amorphous Hf65Zr19Al11Ti5 oxide was studied in ML-r²SCAN with HSE06's shift (remark: a learned potential made the glass; this method failed a lab check), where its predicted Tauc gap equals 4.6 eV.
Within ML-r²SCAN+rVV10, AuBi<sub>4</sub>Se<sub>7</sub> [P-3m1] is found to have a predicted band gap of 0.0 eV.
Within ML-DFT (r2SCAN), AlN(000-1) with a Li overlayer is found to have an interface energy of 1.2 J/m².
Within ML-r²SCAN, quasi-harmonic to first order, Ta2CP [P63/mmc] is found to have a mean linear thermal expansion at 300 K by r2SCAN of 6 10⁻⁶/K.
the interface of AlAsP (P content 62.5%) with In<sub>0.6875</sub>Al<sub>0.125</sub>Ga<sub>0.1875</sub>As (substrate: GaAs(001)) was studied in ML-HSE06+SOC (remark: this method failed a lab check), where its hole barrier from the first layer into the second equals -0.9 eV.
Ca<sub>i</sub> diffusion in CaGa<sub>2</sub>O<sub>4</sub> (calcium gallate) [Imma] (ion charge: 2, path: the easiest) was studied in ML-HSE06 on a learned potential's paths, where its migration barrier equals 0.3 eV.
Within ML-hybrid DFT (HSE06), a Br<sub>O</sub> center in Pd<sub>2</sub>La<sub>2</sub>O<sub>5</sub> [P4<sub>2</sub>/m] (remark: further charges may be stable) is found to have a transition level above valence band (+1/0) of 2.2 eV.
Within ML-DFT (r2SCAN), Cr on β-Ga2O3(-201) is found to have an interface energy of 0.8 J/m².
Ga<sub>9</sub>Pt<sub>2</sub>Gd<sub>3</sub> [Immm] was studied in ML-DFT (r2SCAN), where its bulk modulus equals 101 GPa.
Within ML-DFT (r2SCAN), CsRbAg6Te4 [P2] (remark: without LO-TO splitting) is found to have a highest zone-center phonon of 156 cm⁻¹.
Within ML-DFT (r2SCAN), GdMnLaO5 [Pbam] is found to have a bulk modulus of 158 GPa.
Within ML-r²SCAN with HSE06's shift, amorphous ScZrO<sub>x</sub> (Sc:Zr = 52:48) (remark: a learned potential made the glass; this method failed a lab check) is found to have a predicted Tauc gap of 5.2 eV.
Within ML-r²SCAN+U and HSE06, Ce<sub>3</sub>Sr<sub>3</sub>BrCl<sub>2</sub>O<sub>6</sub> [P-1] is found to have an electronic permittivity of 3.5.
a Sn(101) contact to ML PtSe<sub>2</sub> was studied in ML-r²SCAN+rVV10, where its unrelaxed work of separation equals 0.5 J/m².
Within ML-DFT (r2SCAN), MgSrB<sub>2</sub>O<sub>5</sub> [P2<sub>1</sub>/c] (300 K) is found to have an isotopically pure lattice thermal conductivity of 2.5 W/(m K).
Ge/InAs0.4375P0.5625 on Ge(001) was studied in ML-HSE06+SOC (remark: this method failed a lab check), where its electron barrier from the first layer into the second equals -0.3 eV.